All values below are estimates from a machine-learned model of what the named method would give, not calculations or measurements. Some random noise has been added.

With exchange and correlation described by ML-predicted r2SCAN, the segregation energy (final minus initial energy as the dopant leaves the semiconductor interior for the best interface site) for the In/Si(110) interface with In on a host lattice site (remark: an idealized interface) is -1.91 eV.
Within ML-predicted HSE06, the pair dissociation energy (energy needed to split the neutral pair into isolated neutral defects) for a defect pair in polar orthorhombic HfO2 with Bi substituting for O next to substitutional Bi on the O site comes to 1.0 eV.
The table lists the ML-predicted HSE06 binding energy (cost of moving the two defects far apart, all species neutral) for a single Mn atom replacing Ti immediately neighbouring interstitial Zn in rutile TiO2 as about 2.85 eV.
ML-predicted HSE06 puts the complex binding energy (sum of the two neutral formation energies minus that of the neutral pair) for the Ru_i defect paired with an interstitial Na atom at nearest-neighbour distance in Ge (Fd-3m) at 0.89 eV.
Q: What is the ML-predicted r2SCAN interface segregation energy (lowest-energy interface site minus semiconductor bulk site) for the Zn_Si substitutional defect sitting between the Ni (fcc) film and the Si(001) surface (remark: an idealized interface)? A: about -2.02 eV.
Within the ML-predicted HSE06 approximation, the binding energy (energy released when two neutral defects form a neutral pair) for a pair of adjacent defects in SiGe, ordered as zinc blende (the real alloy is random) comprising one H atom in an interstitial position and Cu substituting for Si takes the value 1.8 eV.
